Output of a DFT surrogate (not simulated directly):

Task: estimate the ML-DFT-HSE06 result for Li3InMo2O6(AsO4)2 (P-1).
Answer: predicted E$_g$ 4.43 eV

Task: estimate the ML-DD-r²SCANH with spin-orbit coupling result for Ca$_{10}$Zn$_7$Sn$_7$O$_{24}$ (P$\bar{6}$2c).
Answer: predicted E$_g$ 3.27 eV